ML-r²SCAN predicts that the (11-20) face of Sc2GaN (space group R-3m) has a γ_surf of 1.4 J/m2.
ML-r²SCAN predicts that the (01-12) face of Pt3InGa2 (space group P-3m1) has a γ_surf of 0.9 J/m2.
ML-r²SCAN gives the (11-2) surface of CuHg2GaS4 (space group Cm) a γ_surf of 0.3 J/m2.
ML-r²SCAN predicts that the (001) surface of KAgI2 (space group Cmcm) has a γ_surf of 0.1 J/m2.